Machine-learning estimates, not calculations

[surrogate r2SCAN+rVV10] film of TaO2(110) on Ta2AlC(0001): ideal work of separation (W_sep) = 3.12 J m⁻²
[surrogate r2SCAN+rVV10] film of Pt3Te4(0001) on YGa2(10-11): ideal work of separation (W_sep) = 1.01 J m⁻²
[surrogate r2SCAN+rVV10] film of Ru(0001) on IrF3(10-11) (remark: this method failed a lab check: work of separation): ideal work of separation (W_sep) = 2.33 J m⁻²
[surrogate r2SCAN+rVV10] P63/mmc Cd(10-10) on P63/mmc MoTe2(0001) (remark: this method failed a lab check: work of separation): ideal work of separation (W_sep) = 0.48 J m⁻²
[surrogate r2SCAN+rVV10] In(101) in contact with YOF(0001) (rhombohedral oxyfluoride type) (remark: this method failed a lab check: a work of adhesion's change between two substrates): separation work = 0.31 J m⁻²
[surrogate r2SCAN+rVV10] film of hexagonal La(0001) on Hf3Al3C5(0001): ideal work of separation (W_sep) = 2.31 J m⁻²
[surrogate r2SCAN+rVV10] NiAl(110) in contact with Ta2O5(100) (B-type pentoxide type) (remark: this method failed a lab check: a work of adhesion's change between two substrates): separation work = 0.84 J m⁻²
[surrogate r2SCAN+rVV10] film of α-W(100) on Ag2F(10-10): ideal work of separation (W_sep) = 3.2 J m⁻²
[surrogate r2SCAN+rVV10] film of CaSO4(010) on BeS(100): ideal work of separation (W_sep) = 0.71 J m⁻²
[surrogate r2SCAN+rVV10] film of Ti3Al(0001) on BiO2(100) (remark: this method failed a lab check: work of separation): ideal work of separation (W_sep) = 6.72 J m⁻²
[surrogate r2SCAN+rVV10] film of Ti2AlC(0001) on AlAs(111)A (remark: this method failed a lab check: work of separation): ideal work of separation (W_sep) = 2.8 J m⁻²
[surrogate r2SCAN+rVV10] film of Ru2B3(10-10) on Cu(111): ideal work of separation (W_sep) = 3.65 J m⁻²
[surrogate r2SCAN+rVV10] P-3m1 Ta2C(0001) on Fm-3m Ar(100) (remark: this method failed a lab check: work of separation): ideal work of separation (W_sep) = 0.19 J m⁻²
[surrogate r2SCAN+rVV10] Cr(110) on OsO2(101) (rutile structure) (remark: this method has passed no lab check, and failed one on pairs that react): separation work = 4.66 J m⁻²
[surrogate r2SCAN+rVV10] film of Ta2N(10-10) on CoSi2(110): ideal work of separation (W_sep) = 3.58 J m⁻²
[surrogate r2SCAN+rVV10] film of NbB2(10-11) on rhombohedral GeTe(11-20) (remark: this method failed a lab check: work of separation): ideal work of separation (W_sep) = 1.32 J m⁻²
[surrogate r2SCAN+rVV10] film of Pt2Si(101) on GaGeTe(0001) (remark: this method failed a lab check: work of separation): ideal work of separation (W_sep) = 1.1 J m⁻²
[surrogate r2SCAN+rVV10] film of TaTe2(20-1) on CeO2(111) (remark: this method failed a lab check: work of separation): ideal work of separation (W_sep) = 0.45 J m⁻²
[surrogate r2SCAN+rVV10] C2/m Sr2Ru3O10(10-1) on Pm-3m KMgH3(110) (remark: this method failed a lab check: work of separation): ideal work of separation (W_sep) = 2.09 J m⁻²
[surrogate r2SCAN+rVV10] film of TiSb2(101) on PdHg(111): ideal work of separation (W_sep) = 2.05 J m⁻²
[surrogate r2SCAN+rVV10] film of Ta2Ni(101) on RuO2(110): ideal work of separation (W_sep) = 4.95 J m⁻²
[surrogate r2SCAN+rVV10] I4/mmm TiAl3(101) on P63/mmc Hf(0001): ideal work of separation (W_sep) = 3.5 J m⁻²
[surrogate r2SCAN+rVV10] Pnma Cr3C2(001) on P-4m2 AlInP2(001) [zincblende (100)] (remark: this method failed a lab check: work of separation): ideal work of separation (W_sep) = 2.88 J m⁻²
[surrogate r2SCAN+rVV10] film of LaPd3(100) on In(110): ideal work of separation (W_sep) = 2.95 J m⁻²